Estimates, from a fitted model

# ML-estimated band-gap energy [eV]; ML-estimated atomic volume [Å³ per atom]; ML-estimated formation enthalpy [eV/atom]; ML-estimated isotropic shear modulus [gigapascals]; ML-estimated thermal conductivity k [W/(m K)]
Ba0.97Sr0.03H2 3.59, 18.42, -0.63, 17.4, 2.74
HgTl4Pb2S9 1.55, 26.2, -0.29, 12.4, 0.494
ScBr3 3.95, 30.5, -2.0, 10.0, 1.70
GaSe0.18Te0.82 1.54, 28.7, -0.58, 17.0, 4.45
Bi0.34Sb1.66S3 1.43, 24.4, -0.29, 17.8, 0.85
Al2Te3ClO9 4.30, 14.81, -1.9, 27.8, 1.74
Sr2.7Ba0.3Tb2O5Br2 4.84, 19.65, -3.3, 37.0, 1.60
CuCdCrSe3 0.98, 21.3, -0.58, 24.2, 1.21
P63mc Y0.9Ga0.1N 2.29, 14.67, -1.7, 86, 3.67
HfS1.84Se0.16 1.69, 22.7, -1.7, 27.4, 4.55
Rb2BaSiS4 4.11, 29.1, -1.6, 11.4, 0.83
CaTaNO1.99S0.01 2.39, 12.37, -2.6, 115, 4.09
FeGa2.9Al0.1 (No. 136) 0.41, 16.04, -0.22, 70, 3.11
CsGdO2 4.41, 19.42, -2.9, 38.6, 2.18
BaLa2Hf3O10 5.13, 14.46, -3.8, 84, 2.08
EuHgGeS4 2.35, 24.2, -1.0, 19.4, 1.06
Sr2ZnO3 4.15, 14.95, -2.7, 52, 2.46
C2/c EuTaO4 4.48, 12.53, -3.4, 75, 4.44
CaSr2Sb2 1.47, 36.3, -1.1, 18.6, 1.67
Cs2Sn0.93In0.04I5.96 1.24, 44.4, -1.1, 4.97, 0.410
BaTiSe0.6S2.4 0.32, 23.6, -1.9, 27.0, 0.443
GaLiSe6V2 0.92, 22.0, -0.8, 17.4, 1.09
MoS0.55Se1.45 1.63, 19.40, -0.8, 36.5, 24.2
Cs0.5Ag0.5CO2 3.70, 16.35, -1.3, 10.8, 1.03